Surrogate-model predictions for possibly hypothetical materials (not simulated directly).

Pt3Sn(111) deposited on CuAlO2(01−12) was studied in ML-r2SCAN+rVV10 (remark: this method failed a lab check), where its work of separation equals 1.11 J/m².
A neutral Se vacancy in Sr2Y2Se5 (Pbam) (Se-rich) was studied in ML-r2SCANh, where its defect formation energy equals 4.47 eV.
Within ML-r2SCAN, Ti3RhGaAl2Ge2 (Amm2, #38) is found to have a bulk modulus of 140 GPa.
LaTaAl3C3 (P4/mmm, #123) was studied in ML-r2SCAN, quasi-harmonic to first order, where its mean linear thermal expansion at 300 K by r2SCAN equals 7.0 10⁻⁶/K.
monolayer Bi2Te3 on Os(10-10) was studied in ML-r2SCAN+rVV10, where its unrelaxed work of separation equals 3.21 J/m².
La3Mg9Ag2 (Immm, #71) was studied in ML-r2SCAN, where its estimated band gap equals 0.00 eV.
Al4SiAs2Te (I-42m, #121) was studied in ML-HSE06+D3, where its energy of formation equals -0.35 eV per atom.
Within ML-r2SCAN, B68Zr22P10 glass (remark: a learned potential made the glass; the modulus is about 15% above a fully relaxed glass's) is found to have a Young's modulus of 210 GPa.
Within ML-r2SCAN+rVV10 with HSE06 band edges, monolayer α-In2Se3 (tetrahedral In down) on Mo(111) (remark: this method failed a lab check) is found to have an electron barrier of 0.39 eV.
Within ML-r2SCAN, La2ZnPtO6 (C2/m, #12) is found to have a hole mass of 2.02 m_e.
Within ML-r2SCAN with HSE06's shift, SnO2-Ga2O3-ZnO glass (molar ratio 71.7:15.6:12.7) (remark: a learned potential made the glass; this method failed a lab check) is found to have an estimated Tauc gap of 2.36 eV.
The indium–oxygen anti-site defect pair in InTaO (Pmma, #51) (charge: 0) was studied in ML-r2SCAN, where its energy to exchange two nearby atoms equals 4.28 eV.
Within ML-r2SCAN, the (110) surface of ordered NiGe0.5Si1.5 (P-4m2, #115) is found to have a work function of 4.83 eV.
AgBe2InTe4 (I-42m, #121) was studied in ML-r2SCAN+rVV10, where its mean lattice thermal conductivity with one isotope of each element at 300 K by the Boltzmann equation in r2SCAN equals 5.4 W/(m K).
Within ML-r2SCAN, NaPtZn2Al4 (P4/mmm) is found to have a shear modulus of 40.6 GPa.
The arsenic–manganese anti-site defect pair in Mn4As3 (Cm, #8) (charge: 0) was studied in ML-r2SCAN, where its energy to exchange two nearby atoms equals 2.76 eV.